A fitted model's guesses for real and hypothetical materials (not calculations):

Calculations on cubic Ir (110)/cubic BaNbO3 (100) with ML-r²SCAN+rVV10 yield a contact potential difference Φ(Ir) − Φ(BaNbO3) of 2.7 eV.
Calculations on cubic LuMg (110)/fcc Er (111) with ML-r²SCAN+rVV10 yield a contact potential difference Φ(LuMg) − Φ(Er) of 0.5 eV.
Calculations on fcc Ag (111)/B2 YAg (110) with ML-r²SCAN+rVV10 yield a contact potential difference Φ(Ag) − Φ(YAg) of 1.0 eV.
Calculations on Fm-3m Ca(110) on P63/mmc VP(10-10) with ML-r²SCAN+rVV10 yield a contact potential difference Φ(Ca) − Φ(VP) of -1.9 eV.